## Ca4BiO(AsO4)3 (#11)
ML-DFT-HSE06 results
estimated band gap: 4.88 eV